Rough figures, taken from calculations and perturbed at random

diamond-cubic Ge, nearest-neighbour pair of the As-on-Ge substitution and the C-on-Ge substitution by approximate HSE06 -> E_C − ε(+1/0) 0.44 eV